crystal; functional; remark; result
amorphous Si20Sb6Se63Te11; ML-hybrid DFT (HSE06); a learned potential made the glass; predicted bandgap energy with band tails omitted 2.24 eV
a-Mg0.5Si0.4Sc0.1OxNy (N/(N+O) = 0.22); ML-hybrid DFT (HSE06); a learned potential made the glass; predicted bandgap energy with band tails included 4.30 eV
a-Ge34S66; ML-r²SCAN+D3; a learned potential made the glass; predicted bandgap energy with band tails omitted 2.30 eV
amorphous Mg75Al25 oxide; ML-hybrid DFT (HSE06); a learned potential made the glass; predicted bandgap energy with band tails included 4.46 eV
amorphous Ga82Ge8Sb10 alloy; ML-r²SCAN+D3; a learned potential made the glass; predicted bandgap energy with band tails omitted 1.56 eV
a-La2O3-SiO2-TiO2 (38.9 mol% La2O3 and 18.1 mol% TiO2, balance SiO2); ML-hybrid DFT (HSE06); a learned potential made the glass; predicted bandgap energy with band tails included 5.02 eV
amorphous Sb85Mg15 oxynitride with 8% N; ML-DFT (r2SCAN); a learned potential made the glass; predicted bandgap energy with band tails included 2.27 eV
a-S61Se26Si5Te8; ML-r²SCAN+D3; a learned potential made the glass; predicted bandgap energy with band tails omitted 1.86 eV
amorphous Y51Si38Sr11 oxide; ML-hybrid DFT (HSE06); a learned potential made the glass; predicted bandgap energy with band tails included 5.46 eV
amorphous Al50Sb43Y7 oxynitride with 20% N; ML-hybrid DFT (HSE06); a learned potential made the glass; predicted bandgap energy with band tails included 3.23 eV
a-Ge0.2As0.2Te0.6; ML-hybrid DFT (HSE06); a learned potential made the glass; predicted bandgap energy with band tails omitted 1.32 eV
a-Al2O3-MgO-SrO-SiO2 (26.2 mol% SrO, 25 mol% SiO2 and 19 mol% Al2O3, balance MgO); ML-hybrid DFT (HSE06); a learned potential made the glass; predicted bandgap energy with band tails included 5.08 eV
amorphous Ge44Ga21Te25Se10; ML-hybrid DFT (HSE06); a learned potential made the glass; predicted bandgap energy with band tails omitted 1.60 eV
a-As22Se70Te8; ML-r²SCAN+D3; a learned potential made the glass; predicted bandgap energy with band tails omitted 1.47 eV
a-Ge18S58Sb24; ML-hybrid DFT (HSE06); a learned potential made the glass; predicted bandgap energy with band tails omitted 2.40 eV
amorphous As55Ga4Te25S16; ML-hybrid DFT (HSE06); a learned potential made the glass; predicted bandgap energy with band tails omitted 1.59 eV
amorphous Si14Sb12S74; ML-hybrid DFT (HSE06); a learned potential made the glass; predicted bandgap energy with band tails omitted 2.72 eV
amorphous Sb42La23Mg22Al13 oxide; ML-DFT (r2SCAN); a learned potential made the glass; predicted bandgap energy with band tails included 3.25 eV
a-As42Ge18S36Se4; ML-r²SCAN+D3; a learned potential made the glass; predicted bandgap energy with band tails omitted 1.67 eV
amorphous Ga0.7Ge0.3 alloy; ML-hybrid DFT (HSE06); a learned potential made the glass; predicted bandgap energy with band tails omitted 1.81 eV
a-Si0.6Al0.35Ti0.05OxNy (N/(N+O) = 0.09); ML-hybrid DFT (HSE06); a learned potential made the glass; predicted bandgap energy with band tails included 3.98 eV
amorphous La2O3/Al2O3-doped SiO2 (15.9 mol% La2O3 and 6.1 mol% Al2O3); ML-hybrid DFT (HSE06); a learned potential made the glass; predicted bandgap energy with band tails included 5.77 eV
amorphous Si60Y32Sr8 oxynitride with 13% N; ML-DFT (r2SCAN); a learned potential made the glass; predicted bandgap energy with band tails included 3.92 eV
a-Ge16Se72Te12; ML-r²SCAN+D3; a learned potential made the glass; predicted bandgap energy with band tails omitted 1.52 eV